Estimates, from a fitted model

For each compound: ML-estimated band gap [eV]; ML-estimated formation enthalpy [eV per atom]; ML-estimated CTE [ppm/K]
CsSbS2O7 | 4.66 -1.64 23.7
SnLi2Br4 | 2.83 -1.33 32.9
SbNO | 2.59 -0.48 11.7
HgAg4Si2S7 | 2.22 -0.45 8.3
Na4BeGe2Se6 | 2.55 -0.95 21.4
AgSnKSe3 (P2_1/m, No. 11) | 1.55 -0.65 23.8
BiCoLa2O6 | 1.31 -2.54 11.6
Al1.2Sc0.8O3 | 6.20 -3.65 7.8
DyAl4HW6O25 | 4.28 -2.60 5.6
Rb2SeI6 | 1.27 -0.72 43.2
CdSc2S3.66Se0.34 | 2.19 -1.76 8.2
Pt3PdAg2S5 | 0.94 -0.32 8.5
KGd3Sc2Te2O12 | 4.02 -2.93 10.8
N1.84Al0.16 | 5.62 0.42 27.1
DyRbCs2Cl6 | 6.66 -2.48 31.7
ZnS0.95O0.05 | 3.39 -1.06 7.1
Rb3NaW2S8 | 2.47 -1.04 32.2
Lu0.3Tm0.7VO4 (I4_1/amd, No. 141) | 3.65 -3.16 4.8
Zn3Yb2Te3Se3 | 1.43 -1.14 11.8
Ge0.68Sn0.32O2 | 4.13 -1.96 5.0
Pd3IrBi2O8 | 0.53 -0.97 8.5
CuSbSCl2 | 1.72 -0.65 16.2
Zr2KSe6 | 1.16 -1.31 18.6
Na4HgGe2S6 | 2.78 -0.91 19.3